Estimates, from a fitted model

Columns: ML-estimated atomic volume Ω [Å³]; ML-estimated formation enthalpy [eV atom⁻¹]; ML-estimated bulk modulus [GPa]
Pt2TlS4: 21 -0.40 51
IrHfSr2Se6: 24 -1.40 64
tetragonal RbNi2S2 [#139]: 19.6 -0.73 40.3
TlCeZn0.05Cd0.95S3: 26 -1.36 41.5
TiSb2CF14: 15.3 -2.54 13.5
CuBi(TaSe3)2: 23 -0.65 46.3
Y3Ag4Sn4: 23 -0.53 75
FeCaF: 16.7 -1.90 68
Er6CdTe2: 28 -0.79 59
NiPdH4C2O8: 9.8 -1.19 42.2
Bi2Ba2S3O2: 25 -1.66 43.0
Tb3Co29Ge4B10: 10.9 -0.35 201